Estimates from a network trained on simulations for real and hypothetical materials (not calculations)

ML-r2SCAN gives Ta<sub>2</sub>Mn<sub>3</sub>SiAg<sub>3</sub>Pt<sub>5</sub> [#15] a G of 55 GPa.

ML-r2SCAN predicts that Ba<sub>2</sub>Be<sub>4</sub>O<sub>7</sub> [#186] has a G of 64 GPa.

ML-r2SCAN gives MoSi5Al4 [P4/mmm] a G of 62 GPa.

ML-r2SCAN+rVV10 predicts that Tl<sub>2</sub>Ti<sub>4</sub>O<sub>9</sub> [#2] has a G of 29.2 GPa.